{"compound": "Ga2VMoO6", "space_group": "C2/c", "method": "ML-r²SCAN+U", "hole eff. mass [m_0]": 10.5}
{"compound": "orthorhombic BaMoON2", "space_group": "Cmce, #64", "method": "ML-HSE06 with spin-orbit coupling where it matters, averaged at 300 K, over all directions", "⟨m_h*⟩ (HSE06) [m_0]": 1.05}
{"compound": "monoclinic Sr2YNbO6 (strontium yttrium niobate)", "space_group": "C2/m, #12", "method": "ML-DFT-r2SCAN", "hole eff. mass [m_0]": 3.22}
{"compound": "monoclinic NaBMn(CO3)(VO4)", "space_group": "P21, #4", "method": "ML-r²SCAN+U", "hole eff. mass [m_0]": 10.5}
{"compound": "trigonal SrMnPtO6", "space_group": "P312, #149", "method": "ML-DFT-r2SCAN", "hole eff. mass [m_0]": 6.3}
{"compound": "trigonal Ca2In4As3P", "space_group": "P3m1, #156", "method": "ML-r²SCAN+rVV10", "hole eff. mass [m_0]": 0.240}
{"compound": "trigonal HfSn9O20", "space_group": "P-3m1, #164", "method": "ML-DFT-r2SCAN", "hole eff. mass [m_0]": 2.38}
{"compound": "K2Li2PuS4", "space_group": "C2/m", "method": "ML-r²SCAN, without spin-orbit coupling, averaged at 300 K, over all directions", "mean hole effective mass m_h* [m_0]": 2.23}
{"compound": "orthorhombic LiAg2VO4", "space_group": "Cmcm, #63", "method": "ML-DFT-r2SCAN", "hole eff. mass [m_0]": 1.89}
{"compound": "monoclinic Ca(N3)2·2H2O", "space_group": "P21/c, #14", "method": "ML-r²SCAN+rVV10", "hole eff. mass [m_0]": 6.5}
{"compound": "rhombohedral Sr3Sc2O6", "space_group": "R-3c, #167", "method": "ML-r²SCAN+rVV10", "hole eff. mass [m_0]": 1.88}
{"compound": "monoclinic CrTaO4 (chromium tantalate)", "space_group": "P2/m, #10", "method": "ML-r²SCAN+U", "hole eff. mass [m_0]": 3.8}
{"compound": "trigonal KCaCrCl6", "space_group": "P-31c, #163", "method": "ML-r²SCAN+rVV10", "hole eff. mass [m_0]": 14.4}
{"compound": "triclinic C12H12Br2ZnN2O2", "space_group": "P-1, #2", "method": "ML-r²SCAN+rVV10", "hole eff. mass [m_0]": 6.0}
{"compound": "Nb7VO20", "space_group": "Immm", "method": "ML-r²SCAN+U", "hole eff. mass [m_0]": 3.3}
{"compound": "monoclinic C12H13IN2O4", "space_group": "P21, #4", "method": "ML-r²SCAN+rVV10", "hole eff. mass [m_0]": 8.6}